Estimates only: a machine-learned model predicted what each named method would give, and no value below is a calculation or measurement. Some random noise has been added.

Method: estimated HSE06; property: binding energy (positive if they attract) (between neutral defects); structure: the calcium–magnesium complex (Ca<sub>Si</sub>–Mg<sub>Si</sub>) in diamond cubic elemental silicon (Fd-3m); value: 2.2 eV.
In this work, the dopant segregation energy (best interface site relative to the semiconductor interior, negative if the interface is preferred) for substitutional magnesium at the junction of Ti and Ge(110) (remark: an idealized interface) at the estimated r2SCAN level is -2.04 eV.
For the binding energy (positive if they attract) (between neutral defects) for a defect pair of a Ta interstitial and an Au interstitial in diamond-cubic germanium (Fd-3m, no. 227), the estimated HSE06 value is 1.35 eV.
If estimated HSE06 is used for the Cr-Ru pair (Cr_{i}–Ru_{i}) in zinc-blende GaSb (F-43m), the resulting binding energy of the complex (> 0 is attractive) for neutral defects is 2.1 eV.
Applied to the TaN/Si(111) interface with the platinum interstitial (remark: an idealized interface), estimated r2SCAN gives the interfacial segregation energy (energy at the preferred interface site, taking the semiconductor interior as zero) as -1.0 eV.
For the dopant segregation energy (positive if the dopant prefers the semiconductor interior to every interface site) for the sulfur interstitial at the junction of YGa2 and Si(001) (remark: an idealized interface), the estimated r2SCAN value is about -4.29 eV.
